CaMgNi2Te2Se2 in P3m1, Cr on Ca's site
functional: ML-HSE06
remark: further charges may be stable
charge-state transition level (0/1-) referenced to the VBM: 0.7 eV

hexagonal NbN(10-10)/ErNiSb(110) stack
functional: ML-r²SCAN+rVV10 with HSE06 band edges
remark: this method failed a lab check; 4f levels left out
Schottky barrier Φ_n: 0.1 eV

Sr2V3AgBiO10 in C2/c, monoclinic
functional: ML-HSE06
ε_inf: 4.4

NbGe in P212121, (100) surface
functional: ML-r2SCAN
surface energy: 1.7 J m⁻²